Machine-learning estimates, not calculations

ML-predicted HSE06 gives the cobalt–aluminum complex (Co_i–Al_B) in cubic BAs (F-43m, cubic) a binding energy (positive if they attract) (Al_B(0) + Co_i(0) → Al_B–Co_i(0)) of 0.1 eV.
ML-estimated HSE06 gives the aluminum–oxygen complex (Al_i–O_Al) in α-Al2O3 (R-3c, rhombohedral) a binding energy (positive if they attract) (O_Al(-3) + Al_i(+2) → O_Al–Al_i(-1)) of 6.76 eV.